Task: estimate the ML-r2SCAN meta-GGA result for monoclinic Zr2Ir4AlSi3 in P21/m, #11.
Answer: ε1 at 633 nm 8.6

Q: What does ML-r2SCAN meta-GGA give for Ca3Ag3Mn8 in Immm?
A: The ε1 at 633 nm is -4.3.

Task: estimate the ML-r2SCAN meta-GGA result for orthorhombic CaRhPdSi in Cmcm, #63.
Answer: ε1 at 633 nm -3.0

Task: estimate the ML-r2SCAN meta-GGA result for rhombohedral Ni2GaSi3 in R3m, #160.
Answer: ε1 at 633 nm 6.4

Task: estimate the ML-r2SCAN meta-GGA result for cubic TiRhCuGa in F-43m, #216.
Answer: ε1 at 633 nm 5.8

Task: estimate the ML-r2SCAN meta-GGA result for MgAg6In2 in P2/m.
Answer: ε1 at 633 nm -18.1

Q: What does ML-r2SCAN meta-GGA give for cubic TiRuIrSb in F-43m, #216?
A: The ε1 at 633 nm is 23.4.

Task: estimate the ML-r2SCAN meta-GGA result for Ba6SnCu5 in Cmmm.
Answer: ε1 at 633 nm 2.2